- zinc-germanium-antimony glass (48 at.% Zn, 9 at.% Ge and 43 at.% Sb): ML-r2SCAN+rVV10 (remark: a learned potential made the glass) density 6.10 g/cm³
- amorphous N62Si38 oxide: ML-r2SCAN+rVV10 (remark: a learned potential made the glass) density 2.93 g/cm³
- amorphous Ge12Sb19Te69: ML-r2SCAN+rVV10 (remark: a learned potential made the glass) density 5.70 g/cm³
- Ge31Na4.6O64.3 glass: ML-r2SCAN+rVV10 (remark: a learned potential made the glass) density 3.80 g/cm³
- La13.6Ta9.5Si7.5Hf3.4O66 glass: ML-r2SCAN+rVV10 (remark: a learned potential made the glass) density 6.37 g/cm³
- germanium-silicon-arsenic-tellurium glass (20 at.% Ge, 26 at.% Si, 15 at.% As and 39 at.% Te): ML-r2SCAN+rVV10 (remark: a learned potential made the glass) density 4.65 g/cm³
- Si14.9Hf14.2Mg6.4O64.5 glass: ML-r2SCAN+rVV10 (remark: a learned potential made the glass) density 5.42 g/cm³
- Sc24.3Hf13.1O62.6 glass: ML-r2SCAN+rVV10 (remark: a learned potential made the glass) density 6.08 g/cm³
- amorphous Fe44Si46P10: ML-r2SCAN meta-GGA (remark: a learned potential made the glass) density 5.68 g/cm³
- amorphous Hf70Si30 oxynitride with 46% N: ML-r2SCAN+rVV10 (remark: a learned potential made the glass) density 8.04 g/cm³
- glassy cobalt-zinc-boron (50 at.% Co, 33 at.% Zn and 17 at.% B): ML-r2SCAN meta-GGA (remark: a learned potential made the glass) density 8.02 g/cm³
- Al11.4In9.9Sn9.5Ga7.2O61.9 glass: ML-r2SCAN+rVV10 (remark: a learned potential made the glass) density 5.57 g/cm³
- glassy cobalt-zirconium-silicon-phosphorus (81 at.% Co, 6 at.% Zr, 5 at.% Si and 8 at.% P): ML-r2SCAN meta-GGA (remark: a learned potential made the glass) density 8.20 g/cm³
- hafnium-tellurium-selenium glass (8 at.% Hf, 90 at.% Te and 2 at.% Se): ML-r2SCAN+rVV10 (remark: a learned potential made the glass) density 5.86 g/cm³
- indium-silver-germanium-arsenic glass (36 at.% In, 9 at.% Ag, 38 at.% Ge and 17 at.% As): ML-r2SCAN+rVV10 (remark: a learned potential made the glass) density 6.45 g/cm³
- germanium-antimony-tellurium glass (26 at.% Ge, 26 at.% Sb and 48 at.% Te): ML-r2SCAN+rVV10 (remark: a learned potential made the glass) density 5.73 g/cm³
- amorphous As21Se45Te34: ML-r2SCAN+rVV10 (remark: a learned potential made the glass) density 4.94 g/cm³
- Ba35.7Ti5.4Hf4.1O54.8 glass: ML-r2SCAN+rVV10 (remark: a learned potential made the glass) density 5.61 g/cm³
- amorphous Sb8S58Te34: ML-r2SCAN+rVV10 (remark: a learned potential made the glass) density 4.01 g/cm³
- amorphous Hf51Si31Ge18 oxide: ML-r2SCAN+rVV10 (remark: a learned potential made the glass) density 6.04 g/cm³
- amorphous Ge23Sb17Se60: ML-r2SCAN+rVV10 (remark: a learned potential made the glass) density 4.71 g/cm³
- Si32.1Zr3.2O53.1N11.7 glass: ML-r2SCAN+rVV10 (remark: a learned potential made the glass) density 2.64 g/cm³
- Zn14.9W11.1Si8.7O65.4 glass: ML-r2SCAN+rVV10 (remark: a learned potential made the glass) density 4.97 g/cm³
- amorphous Ti76Zr24 oxide: ML-r2SCAN+rVV10 (remark: a learned potential made the glass) density 4.35 g/cm³
- Al16.3Zr15.2Sc5.5O63 glass: ML-r2SCAN+rVV10 (remark: a learned potential made the glass) density 4.37 g/cm³
- amorphous Sb36Ba15Se49: ML-r2SCAN+rVV10 (remark: a learned potential made the glass) density 5.31 g/cm³
- Si28.2Al7.6Y4O33.1N27.1 glass: ML-r2SCAN+rVV10 (remark: a learned potential made the glass) density 3.11 g/cm³
- glassy titanium-zirconium-germanium (53 at.% Ti, 36 at.% Zr and 11 at.% Ge): ML-r2SCAN meta-GGA (remark: a learned potential made the glass) density 5.58 g/cm³
- Zr17.3Si12.6Pb9.4O43.7N17 glass: ML-r2SCAN+rVV10 (remark: a learned potential made the glass) density 5.41 g/cm³
- glassy cobalt-gallium-boron (66 at.% Co, 21 at.% Ga and 13 at.% B): ML-r2SCAN meta-GGA (remark: a learned potential made the glass) density 8.39 g/cm³
- Ti14.8Nb11Si5.7O68.5 glass: ML-r2SCAN+rVV10 (remark: a learned potential made the glass) density 3.79 g/cm³
- Y33.2Al9.2B3.7O23.7N30.2 glass: ML-r2SCAN+rVV10 (remark: a learned potential made the glass) density 4.65 g/cm³